Every entry in this file is a machine-learned estimate of what the listed functional would return, not a calculated or measured result. Some random noise has been added.

The value we adopt for the ML-r2SCAN work of separation (relaxed separated slabs minus the joined interface, per unit area, with the impurity on its preferred side) of a film of Na(110) on baddeleyite-type ZrO2(111) with N at an areal density of 12.1 nm^-2 at the interface (remark: not checked against measurements) is 0.6 J/m2.
With exchange and correlation described by ML-r2SCAN, the relaxed adhesion energy (work per area to split the interface, minimized over which surface keeps the impurity) for a layer of La(111) on a substrate of rock salt-type HfC(001) with O at 1.29 monolayer coverage sandwiched between them (remark: not checked against measurements) is 1.7 J/m².
For CoSi2(111) (fluorite structure) covered first with S at 0.57 monolayer coverage and then with Sb(0001) (remark: not checked against measurements), the work of separation (relaxed separated slabs minus the joined interface, per unit area, with the impurity on its preferred side) at the ML-r2SCAN level of theory is about 0.0 J/m2.
For Nb(110) on matlockite-type LaOCl(001) with N at an areal density of 8.9 nm^-2 between them (remark: this method failed a lab check: a work of adhesion's change between two substrates), we find the ML-r2SCAN+rVV10 relaxed work of separation (cost per unit area of detaching the film, with the impurity on the more favourable face) to be about 0.7 J/m2.
The ML-r2SCAN+rVV10 data give the film-substrate work of separation (including relaxation, with the impurity remaining on the surface where it is more stable) for Ir(111)/Pt-ended PtCoO2(0001) (delafossite structure) with a sheet density of 6.3e14 H atoms per cm² between film and substrate (remark: this method has passed no lab check, and failed one on pairs that react) as about 4.1 J/m2.
Estimated relaxed separation energy per unit area for Zr(0001) on Ti-ended aluminium diboride-type TiB2(0001) with an amount of H equivalent to 1/4 ML where the two meet (remark: this method has passed no lab check, and failed one on pairs that react) (ML-r2SCAN+rVV10): 3.9 J/m2.
For the work of adhesion (energy per area to part the interface into relaxed surfaces, leaving the impurity where the energy is lower) of a film of Ag(111) on Mo-ended Mo3Si(001) (A15 structure) with Cl impurities at 1.1e15 cm⁻² at the interface (remark: not checked against measurements), ML-r2SCAN yields 0.3 J/m².
Note that the ML-r2SCAN+rVV10 relaxed work of separation (cost per unit area of detaching the film, with the impurity on the more favourable face) for HfSiO4(101) (zircon structure) coated with Cu(111), with Mn at an areal density of 6.9 nm^-2 at the boundary (remark: this method failed a lab check: a work of adhesion's change between two substrates) is 1.96 J/m².
